Surrogate-model predictions for materials that may not exist.

ML-r2SCAN+rVV10 with HSE06 band edges gives monolayer WSSe (S side down) on NbN(100) (remark: this method failed a lab check) an n-SBH of 0.31 eV.

ML-r2SCAN+rVV10 gives ZnCu8Hg7O16 (space group P1) an enthalpy of formation of -0.61 eV/atom.

ML-r2SCAN+rVV10 predicts that monoclinic La2SiO5(010) with a hexagonal AlN(10-10) overlayer (remark: this method failed a lab check) has a W_sep of 1.67 J m-2.

ML-r2SCAN gives a (103)-oriented Mg7BeGa16Sn8As32 surface (space group I-42m) a surface energy σ of 0.79 J m-2.

ML-r2SCAN predicts that a NiGe/InGaAs2(001) Schottky junction has an interfacial energy γ of 1.09 J m-2.

ML-HSE06 + SOC predicts that the ZnxMg1−xTe (x = 0.375)/Hg0.375Mg0.625S0.4375Te0.5625 interface, (001) orientation, at the in-plane lattice constant of ZnTe (remark: this method failed a lab check) has a band offset VBM(Zn0.375Mg0.625Te) − VBM(Hg0.375Mg0.625S0.4375Te0.5625) of 0.15 eV.

ML-r2SCAN gives glassy aluminum hafnium zirconium oxide (Al0.64Hf0.24Zr0.12O1.68) (remark: a learned potential made the glass) a zero-frequency dielectric constant of 12.9.

ML-RPBE gives the (010) surface of GaAl2P3 (space group Cc) a ΔE_N (RPBE) of 1.07 eV.

ML-r2SCAN predicts that a (001)-oriented Ta2HfSi3 surface (space group P4mm) has an energy of oxygen adsorption with the regularized-restored SCAN (r²SCAN) functional of -1.36 eV.

ML-PBE0 predicts that Cs3Ca2I2Cl5 (space group I4/mmm) has an estimated bandgap of 6.19 eV.

ML-HSE06 + SOC gives the CdS/Rh1−xSnx (x = 0.125) interface, (110) orientation, at the in-plane lattice constant of GaAs (remark: this method failed a lab check) a band offset CBM(Rh0.875Sn0.125) − CBM(CdS) of 0.33 eV.

ML-r2SCAN with HSE06's shift gives amorphous Te77Si18Sc5 oxide (remark: a learned potential made the glass; this method failed a lab check) an estimated E_Tauc of 3.67 eV.